Source of all values: a machine-learned model estimating the named method's output, not calculations or measurements. Some random noise has been added.

For reference, the estimated r2SCAN work of separation after relaxation for Mg(0001) deposited over B at an areal density of 4.2 nm^-2 on LaB6(111) (calcium hexaboride type) (remark: not checked against measurements) is 1.40 J/m^2.
For Sn on Cd's site next to interstitial Ru in zinc-blende CdTe (F-43m), the estimated HSE06 Eb (neutral defects, positive if bound) is 1.0 eV.
Based on estimated r2SCAN+rVV10, the interfacial work of separation (both surfaces relaxed, impurity retained by the one that binds it more strongly) for an overlayer of Ru(0001) on Zr-terminated CaZrO3(010) (orthorhombic perovskite type) with an amount of O equivalent to 0.40 ML at the buried interface (remark: this method failed a lab check: a work of adhesion's change between two substrates) is estimated at about 1.3 J/m^2.
Our estimated r2SCAN estimate of the relaxed separation energy per unit area for NaTaO3(120) (orthorhombic perovskite type) covered first with 2.7e14 atoms/cm² of C and then with Pt(001) (remark: not checked against measurements) is 0.2 J/m^2.
The estimated r2SCAN+rVV10 functional places the work of separation after relaxation for the Au(111)/Pd-terminated PdCoO2(0001) (delafossite type) junction incorporating 8.3e14 Si atoms per square centimetre (remark: this method has passed no lab check, and failed one on pairs that react) at about 3.1 J/m^2.
The table lists the estimated HSE06 pair binding energy (energy cost of separating the pair) for neutral defects for V_Si–Cr_Si in quartz (SiO₂) (P3₂21) as 3.24 eV.
Using estimated r2SCAN+rVV10, we find that the relaxed work of separation for the Nb(110)/La2O3(0001) (A-type sesquioxide type) boundary decorated with O at a dose of 1.3e15 cm^-2 (remark: this method failed a lab check: a work of adhesion's change between two substrates) is 1.4 J/m^2.
Note that the estimated r2SCAN interface segregation energy (lowest-energy interface site minus semiconductor bulk site) for B on a host lattice site at the Er5Si3/Si(111) interface (remark: an idealized interface) is -1.0 eV.
The value we adopt for the estimated r2SCAN segregation energy (dopant energy at the best interface site minus that inside the semiconductor) of one P atom in place of a host Si atom sitting between the Ti3Rh5 (relaxed from COD 1523696) film and the Si(111) surface (remark: an idealized interface) is about -0.9 eV.
Result for Ag(001) on Ta2B(101) (CuAl2 type) with N at a coverage of 0.94 ML trapped beneath the film (remark: not checked against measurements), estimated r2SCAN level, relaxed interfacial work of separation: 0.8 J/m^2.
In the case of the $\mathrm{C_{i}}$–$\mathrm{Mn_{Mg}}$ complex in MgO, the binding energy of the complex for neutral pair from neutral constituents (energy cost of separating the pair) from estimated HSE06 is 6.00 eV.
Modelling a single As atom replacing Si placed at the V3Si (A15)-on-SiGe(001) interface (remark: an idealized interface) with estimated r2SCAN, one finds that the energy of segregation (dopant at the optimal interface site minus dopant in the semiconductor) is -1.4 eV.
For a layer of Re(0001) on a substrate of NbN(001) (rock salt type) with 6.2e14 atoms/cm² of S sandwiched between them (remark: this method has passed no lab check, and failed one on pairs that react), we find the estimated r2SCAN+rVV10 relaxed work of separation to be 0.76 J/m^2.
